| Compound | Space group | Functional | E-modulus [GPa] |
|---|---|---|---|
| BeF2 (beryllium difluoride) | P42/mnm | ML-DFT-r2SCAN | 101 |
| Cr6Ga2Ni3B9W3 | Cmcm | ML-DFT-r2SCAN | 405 |
| Sr4SnAs4 | P-43n | ML-r2SCAN+rVV10 | 65 |
| BaCu16Bi3Ru20 | P2/m | ML-DFT-r2SCAN | 134 |
| LaZn3Bi2Sb | R3m | ML-DFT-PBEsol | 57 |
| La4Th3ScSi8Pt8 | Pmm2 | ML-DFT-r2SCAN | 148 |
| CaPd2B | Cmc21 | ML-DFT-r2SCAN | 90 |
| CaNi2O3 | Immm | ML-r2SCAN+rVV10 | 228 |
| Rb4Mo6Te3S2 | P-62c | ML-r2SCAN+rVV10 | 42.2 |
| Ba2ScVO6 | Fm-3m | ML-DFT-r2SCAN | 249 |
| Na8TiSi6O18 | R-3m | ML-DFT-r2SCAN | 151 |
| GdFe3Nb9 | R32 | ML-DFT-r2SCAN | 141 |
| ZrScIn2 | Pbcn | ML-DFT-r2SCAN | 123 |
| Zr3Pt4As4 | I-42m | ML-DFT-r2SCAN | 117 |
| SrMn2Rh2Al2Au2 | P4mm | ML-DFT-r2SCAN | 115 |
| Cu7Sc2Pd | P4/nmm | ML-DFT-r2SCAN | 108 |